Compound	Symmetry	Case	Theory	Remark	Valence band maximum below the vacuum level [eV]
Cd2Si6Te9Se3(111) surface	P4bm	from the bulk band edges	ML-r2SCAN+rVV10	-	5.5
MgSnAsP(110) surface	I212121	from the bulk band edges	ML-HSE06	-	5.6
calcium iron oxide (Ca2Fe2O5)	R-3m	(0001)-oriented surface, from the bulk band edges	ML-HSE06	-	6.2
Ti2(CN2)N2	P-3m1	(0001) surface, from the bulk band edges	ML-HSE06	-	7.2
Sr2AlN2F	Pnma	(210) surface, from the bulk band edges	ML-r²SCAN	-	3.0
SrSO4(010) surface	Cmcm	from the bulk band edges	ML-HSE06	-	8.4
In6TeO12	R-3	(11-26) surface, from the bulk band edges	ML-HSE06	-	8.0
barium scandium aluminum oxide (Ba3ScAl2O8)	C2/m	(1-12)-oriented surface, from the bulk band edges	ML-r²SCAN	-	5.4
calcium lithium fluoride (CaLiF3)	Pnma	(100)-oriented surface, from the bulk band edges	ML-HSE06	-	10.0
rubidium potassium neptunium oxide (Rb3K2NpO6)	C2/m	(001)-oriented surface, from the bulk band edges	ML-r²SCAN	-	2.5
copper yttrium indium sulfide (CuY2InS4)	I4mm	(001)-oriented surface, from the bulk band edges	ML-HSE06	-	4.8
ZnAl2SiN4(110) surface	Imma	from the bulk band edges	ML-HSE06	-	6.1
MgZn2O3	Pm	(100) surface, from the bulk band edges	ML-HSE06	-	7.0
YHf2ZrBe3N7(010) surface	Cc	from the bulk band edges	ML-r²SCAN	-	4.3
CaPdSO6(0001) surface	P-31c	from the bulk band edges	ML-HSE06	-	5.7
gallium aluminum oxide (GaAl11O17)	P63/mmc	(20-23)-oriented surface, from the bulk band edges	ML-r²SCAN	-	6.2
Na2Cr2US6	C2/m	(001) surface, from the bulk band edges	ML-r²SCAN	-	2.4
strontium gadolinium oxide (SrGd2O4)	Pnma	(100)-oriented surface, from the bulk band edges	ML-HSE06	-	4.6
MnSiO3	R-3	(10-17) surface, from the bulk band edges	ML-r2SCAN+U	-	5.9
YSc2Cr4FeO16(010) surface	Cc	from the bulk band edges	ML-r2SCAN+U	-	6.2
Co2B2O5(01-1) surface	P-1	from the bulk band edges	ML-HSE06	-	6.8
KHSeO4(010) surface	P21/c	from the bulk band edges	ML-HSE06	-	8.7
iron bromide (FeBr2)	Fm-3m	(110)-oriented surface, from the bulk band edges	ML-r2SCAN+U	-	6.5
MgGeTe3(30-2) surface	P21/c	from the bulk band edges	ML-r2SCAN+rVV10	-	5.3
silver aluminum oxide (AgAlO2)	Cc	(010)-oriented surface, from the bulk band edges	ML-HSE06	-	6.6
lanthanum hafnium oxide (La2Hf2O7)	Fd-3m	(211)-oriented surface, from the bulk band edges	ML-r²SCAN	-	5.4
lanthanum erbium sulfide (LaErS3)	P21/m	(111)-oriented surface, from the bulk band edges	ML-r2SCAN+rVV10	4f levels left out	5.6
Ag2Mg2SeO6(001) surface	C2/m	from the bulk band edges	ML-r²SCAN	-	3.3
indium bismuth iron oxide (InBiFe2O6)	Imm2	(051)-oriented surface, from the bulk band edges	ML-HSE06	-	6.5
strontium aluminum oxide (SrAlO3)	C2/m	(111)-oriented surface, from the bulk band edges	ML-HSE06	-	5.8
Mg2(SO4)S(40-1) surface	C2/m	from the bulk band edges	ML-r²SCAN	-	6.0
Sr2MnHfO6	Fm-3m	(110) surface, from the bulk band edges	ML-r2SCAN+U	-	6.7